# Machine-learning estimates for known or invented materials (not simulated directly)

CsSnBi (Cmc21) by ML-DFT-r2SCAN → predicted bandgap 0.73 eV
In4Sn3 (Immm) by ML-DFT-r2SCAN → predicted bandgap 0.00 eV
IrPdPtCu (P4mm) by ML-DFT-r2SCAN → predicted bandgap 0.00 eV
Li3Ca2NbN4 (P21/c) by ML-DFT-r2SCAN → predicted bandgap 3.06 eV
Sr2AgAu3As4 (P-4m2) by ML-DFT-r2SCAN → predicted bandgap 0.00 eV
SrMnCuO (Cm) by ML-DFT-r2SCAN → predicted bandgap 0.00 eV
GaVSiO6 (I-42d) by ML-DFT-r2SCAN → predicted bandgap 3.01 eV
CsLiBi2O4 (R3) by ML-DFT-r2SCAN → predicted bandgap 2.96 eV